Approximate values from a learned model for known or invented materials (not calculations)

ML-r²SCAN+rVV10 predicts that the barium yttrium phosphide Ba3YP3 in Pnma has a conduction-band effective mass along c of 0.83 m₀.